Source of all values: a machine-learned model estimating the named method's output, not calculations or measurements. Some random noise has been added.

Based on ML-HSE06, the binding energy for a single Sn atom replacing Si paired with In substituting for Si at nearest-neighbour distance in Si (remark: all defects neutral) is estimated at about 0.2 eV.
The ML-r2SCAN prediction for the best-site segregation energy of Ni2Si on SiGe(110) with one Mo atom in an interstitial position at the interface (remark: an idealized interface) is about -1.65 eV.
For the pair dissociation energy (energy needed to split the neutral pair into isolated neutral defects) for Zn at a site normally held by Si with one Hf atom in an interstitial position as its nearest neighbour in silicon, the ML-HSE06 value is 2.02 eV.
Here the interfacial work of separation (both surfaces relaxed, impurity retained by the one that binds it more strongly) for Al(111) on tetragonal zirconia-type HfO2(101) with Cl at a dose of 6.7e14 cm^-2 where the two meet (remark: not checked against measurements) is given by ML-r2SCAN as about 0.63 J/m2.
We report the ML-r2SCAN relaxed film-substrate work of separation for fluorite-type SrF2(111) coated with Sb(0001), with 7.0e14 Cr atoms per square centimetre at the boundary (remark: not checked against measurements) as 0.4 J/m2.
The ML-HSE06 value of the defect-pair binding energy (all species neutral, positive for attraction) for a single Br atom replacing S immediately neighbouring an adsorbed O atom in monolayer WS2 is 1.5 eV.
